Approximate values from a learned model for materials that may not exist (not simulated directly):

When I-42d CdSiAs₂ (101) on top of Fm-3m MgSe (100), lattice match 2 is calculated with ML-r²SCAN+rVV10 with HSE06 band edges, the ΔEv (CdSiAs₂ relative to MgSe) is 0.85 eV.
We ran ML-r²SCAN+rVV10 with HSE06 band edges on P4/nmm Bi₂OS₂ (001) on top of F-43m BAs (110), lattice match 3 and found that its ΔEv (Bi₂OS₂ relative to BAs) is -0.77 eV.
When Imma Zn2SnO4(100) [spinel (110)] on P-62m CaP(10-10) is calculated with ML-r²SCAN+rVV10 with HSE06 band edges, the ΔEv (Zn₂SnO₄ relative to CaP) is -2.64 eV.
When I41/amd ThSiO4(100) on Cmce LaOS(201) is calculated with ML-r²SCAN+rVV10 with HSE06 band edges, the ΔEv (ThSiO₄ relative to LaOS) is -3.09 eV.
We ran ML-r²SCAN+rVV10 with HSE06 band edges on P4/nmm BaZrN₂ (001) on top of I-42d AgGaS₂ (101) and found that its ΔEv (BaZrN₂ relative to AgGaS₂) is 1.30 eV.
When P4/nmm LaOBr(001) on Pnnm PtO2(010) is calculated with ML-r²SCAN+rVV10 with HSE06 band edges, the ΔEv (LaOBr relative to PtO₂) is -0.44 eV.
We ran ML-r²SCAN+rVV10 with HSE06 band edges on P4/nmm NdSF(001) on F-43m GaAs(110) (remark: 4f levels left out) and found that its ΔEv (NdSF relative to GaAs) is -2.05 eV.
We ran ML-r²SCAN+rVV10 with HSE06 band edges on C2/m GaTe (20-1) on top of C2/c BiVO₄ (010) and found that its ΔEv (GaTe relative to BiVO₄) is 2.47 eV.
We ran ML-r²SCAN+rVV10 with HSE06 band edges on F-43m GaAs(100) on Pm-3m PbSnO3(100) and found that its ΔEv (GaAs relative to PbSnO₃) is 1.72 eV.
We ran ML-r²SCAN+rVV10 with HSE06 band edges on P63/mmc BaAgSb(0001) on Pnma GeS(100) and found that its ΔEv (BaAgSb relative to GeS) is 1.77 eV.
We ran ML-r²SCAN+rVV10 with HSE06 band edges on P-3m1 ZrSe₂ (0001) on top of Fm-3m Mg₂Sn (110) and found that its ΔEv (ZrSe₂ relative to Mg₂Sn) is -0.68 eV.
We ran ML-r²SCAN+rVV10 with HSE06 band edges on F-43m BeS(111)B on I-42d CuGaS2(103), fit 2 and found that its ΔEv (BeS relative to CuGaS₂) is -1.18 eV.
We ran ML-r²SCAN+rVV10 with HSE06 band edges on R3m GeTe (11-20) on top of I4₁/a BaAu₂O₄ (110), lattice match 2 and found that its ΔEv (GeTe relative to BaAu₂O₄) is 1.95 eV.
We ran ML-r²SCAN+rVV10 with HSE06 band edges on P2₁2₁2₁ Rb₂S₅ (001) on top of F-43m GaAs (111)B, lattice match 2 and found that its ΔEv (Rb₂S₅ relative to GaAs) is -1.21 eV.
We ran ML-r²SCAN+rVV10 with HSE06 band edges on Pnma NdScO₃ (001) on top of Fm-3m HoN (100) (remark: 4f levels left out) and found that its ΔEv (NdScO₃ relative to HoN) is -2.63 eV.
When P-3m1 MgBr2(0001) on P-3m1 La2O3(0001) is calculated with ML-r²SCAN+rVV10 with HSE06 band edges, the ΔEv (MgBr₂ relative to La₂O₃) is -1.80 eV.